1. Mo3Si contact to Ge(001): ML-r²SCAN with HSE06 band edges (remark: this method failed a lab check) Ec − EF at the interface 0.58 eV